Machine-learning estimates:

When the Si(110)/Sr₃BiN(110) interface is calculated with ML-r2SCAN+rVV10 with HSE06 band edges, the valence offset (film less substrate) is -0.43 eV.
When Pbca ZnSb(010) on P-3m1 MgAl2C2(10-11), fit 3 is calculated with ML-r2SCAN+rVV10 with HSE06 band edges, the valence offset (film less substrate) is 0.34 eV.
When the rhombohedral CuAlO₂(011̄2)/Ge(110) interface, coincidence cell 4 is calculated with ML-r2SCAN+rVV10 with HSE06 band edges, the valence offset (film less substrate) is -1.69 eV.
We ran ML-r2SCAN+rVV10 with HSE06 band edges on Cmc21 Cs2Se3(110) on P63/mmc WSe2(0001) and found that its valence offset (film less substrate) is 0.46 eV.